{"compound": "single-layer platinum ditelluride contacted by palladium (111)", "method": "ML-r²SCAN+rVV10 with HSE06 band edges", "remark": "this method failed a lab check", "n-type SBH [eV]": 1.0}
{"compound": "tetragonal scandium arsenate", "space_group": "#141", "system": "Mo_As defect", "method": "ML-r²SCAN with HSE06 band edges", "remark": "further charges may be stable", "charge-state transition level (+/0) referenced to the VBM [eV]": 4.2}
{"compound": "rhombohedral Pb₄CdF₁₀", "space_group": "#166", "method": "ML-r²SCAN and HSE06", "total (electronic + ionic) dielectric constant": 28}
{"compound": "BaMgSnAs2", "space_group": "Cmc21", "system": "Ba on Sn's site, in the growth that favours it most", "method": "ML-r²SCAN+rVV10 with HSE06 band edges", "remark": "further charges may be stable", "formation energy (EF = Eg/2) [eV]": 1.0}
{"compound": "single-layer zirconium trisulfide contacted by copper (111)", "method": "ML-r²SCAN+rVV10", "Wad (unrelaxed) [J/m2]": 1.5}
{"compound": "amorphous Bi42Al42Zr16 oxide", "method": "ML-r²SCAN with HSE06's shift", "remark": "a learned potential made the glass; this method failed a lab check", "estimated optical band gap (Tauc) [eV]": 3.7}
{"compound": "hexagonal Mg₃ZrS₄", "space_group": "#194", "method": "ML-r²SCAN+rVV10", "mh [mₑ]": 0.6}
{"compound": "YInGeAs", "space_group": "P21/m", "system": "(001) surface", "method": "ML-r²SCAN+rVV10", "specific surface energy [J/m2]": 0.8}
{"compound": "hexagonal Hf₆NbBi₂", "space_group": "#189", "method": "ML-r2SCAN", "E_form [eV per atom]": -0.1}
{"compound": "tetragonal Cu₈Ag₄Rh₉", "space_group": "#139", "method": "ML-r²SCAN+rVV10", "shear modulus [GPa]": 67}
{"compound": "cubic ruthenium monosilicide", "space_group": "#198", "system": "Ga_Si defect, growth conditions giving the lowest defect formation energy", "method": "ML-r²SCAN with HSE06 band edges", "remark": "further charges may be stable", "formation energy (EF = Eg/2) [eV]": 0.3}
{"compound": "glassy In₀.₇₆W₀.₂₄O₁.₈₆", "method": "ML-r²SCAN+rVV10", "remark": "a learned potential made the glass", "formation energy E_f [eV per atom]": -1.9}